Surrogate-model predictions (not calculations)

[ML-DFT (r2SCAN)] Sc2Cr9Rh6W3O48 (space group P1), at 300 kelvin: lattice thermal conductivity κL = 2.12 W/(m K)
[ML-r2SCAN with HSE06 band edges] CaS (space group I4/mmm), Va(S), growth conditions most conducive to defect formation (remark: further charges may be stable): E_f(q = 0, EF = E_VBM) = 0.69 eV